A fitted model's guesses for real and hypothetical materials (not simulated directly).

## Ba16LaCo7Ti8O48 in I4/mmm, tetragonal
ML-r2SCAN+U results
predicted electronic band gap: 0.3 eV